Neural-network predictions.

[ML-r²SCAN and HSE06] Ba2SrWO6 (Fm-3m): high-frequency relative permittivity = 3.90
[ML-DFT (r2SCAN)] Dy5Te2W3Br5O20 (P1, No. 1): high-frequency relative permittivity = 4.02
[ML-hybrid DFT (HSE06)] ZnAl2O4 (zinc aluminate) (Fd-3m, No. 227): high-frequency relative permittivity = 3.13
[ML-HSE06, on the structure from r²SCAN+U+rVV10] Mn3Fe4V6O24 (P-1): high-frequency relative permittivity = 4.63
[ML-HSEsol] Ti2FePdBi2 (I-42d): high-frequency relative permittivity = 20.8
[ML-PBEsol+U] Ba3Cu2O5 (barium copper oxide) (P2, No. 3): high-frequency relative permittivity = 6.73
[ML-PBE0] Ca4Nb2O9 (calcium niobium oxide) (P2_1/c, No. 14): high-frequency relative permittivity = 3.96
[ML-DFT (r2SCAN)] SiSe3O6 (R-3, No. 148): ion-clamped dielectric constant (r²SCAN) = 3.93